{"formula": "dimolybdenum nitride", "sg": "Fddd", "case": "(012) face", "xc": "ML-r²SCAN", "work function Φ [eV]": 4.2}